Estimates for ideal, clean interfaces

## Fm-3m Al(110) on Pmmn Cu3Al(001)
surrogate r2SCAN+rVV10 results
work of separation W_sep: 2.37 J/m^2

## AlSb(110) [F-43m] with an InOF(101) [Fddd] overlayer
surrogate r2SCAN+rVV10 results
work of separation W_sep: 1.52 J/m^2

## V3Sn(110) [Pm-3n] with a TaGe2(10-10) [P6_222] overlayer
surrogate r2SCAN+rVV10 results
work of separation W_sep: 5.17 J/m^2

## Al(001) on a tungsten carbide-type TaN(10−10) substrate
surrogate r2SCAN+rVV10 results
remark: this method has passed no lab check, and failed one on pairs that react
work of separation W_sep: 2 J/m^2

## ZrO2(001) [P4_2/nmc] with a NiSb2(110) [Pnnm] overlayer
surrogate r2SCAN+rVV10 results
remark: this method failed a lab check: work of separation
work of separation W_sep: 0.76 J/m^2

## MgS(100) [Fm-3m] with a Mo2B(101) [I4/mcm] overlayer
surrogate r2SCAN+rVV10 results
remark: this method failed a lab check: work of separation
work of separation W_sep: 1.89 J/m^2

## Cd(0001) on an YVO4(100) substrate
surrogate r2SCAN+rVV10 results
remark: this method failed a lab check: a work of adhesion's change between two substrates
work of separation W_sep: 0.44 J/m^2

## BaO2(001) [I4/mmm] with a NaMgAs(001) [P4/nmm] overlayer
surrogate r2SCAN+rVV10 results
work of separation W_sep: 0.45 J/m^2

## R-3c Ga2O3(01-12) on Pnma YAlO3(100)
surrogate r2SCAN+rVV10 results
work of separation W_sep: 1.49 J/m^2

## FeCo(110) [Pm-3m] with a La2BiO2(101) [I4/mmm] overlayer
surrogate r2SCAN+rVV10 results
work of separation W_sep: 2.09 J/m^2

## PtCoO2(01-12) [R-3m] with a MoB2(10-11) [R-3m] overlayer
surrogate r2SCAN+rVV10 results
work of separation W_sep: 3.25 J/m^2

## GaN(10-10) [P6_3mc] with a Pd7Se4(110) [P2_12_12] overlayer
surrogate r2SCAN+rVV10 results
remark: this method failed a lab check: work of separation
work of separation W_sep: 1.68 J/m^2